Estimates, from a fitted model

For each compound: ML-estimated enthalpy of formation from the elements [eV/atom]; ML-estimated thermal conductivity k [W/mK]; ML-estimated bulk modulus B [GPa]
Cs2NaTbCl6 is -2.50 0.73 21.1
CdCo2O4 is -1.35 7.8 212
Rb2ReBr6 is -1.23 0.65 14.8
K3TlO2 is -1.19 1.34 26.8
Ba2Nb2O7 (P21) is -3.19 1.21 97
EuNi3 (Pm-3m) is -0.23 13.6 112
Sr3PBr3 is -2.12 1.63 31.2
LiSn4P3O12 is -2.11 1.87 27.1
Cs6Na6DyLu3Cl24 is -2.43 0.66 19.6
SmO2 is -3.27 4.98 167
Sc4C3 is -0.73 8.9 131
Li3SbTe3 is -0.74 0.76 18.5
TiZn5 is -0.19 26.2 97
Zr0.8Ti0.2O0.56 is -2.15 15.3 171
Zr2I is -0.70 4.44 49.9
Zr3Si4 is -0.87 19.8 141
Li3InN2 is -0.49 7.9 89
GaO is -1.99 20.1 95
B3O4F is -2.72 6.3 32.9
Ti11O4 is -1.56 5.5 165
IF3 is -1.33 1.14 13.5
FeBrO is -1.25 6.9 32.6
DyCd is -0.40 18.3 61
SmZn13 (Fm-3c) is -0.21 35.5 85